Estimates for ideal, clean interfaces

At the ML-predicted r2SCAN+rVV10 level, P63/mcm Hf5Si3(0001) on Fm-3m CaF2(111) (remark: this method failed a lab check: work of separation) shows a work of separation W_sep of 1 J m-2.
At the ML-predicted r2SCAN+rVV10 level, cubic ZrB12 (111) deposited on orthorhombic GeF2 (101) (remark: this method failed a lab check: work of separation) shows a work of separation W_sep of 1.1 J m-2.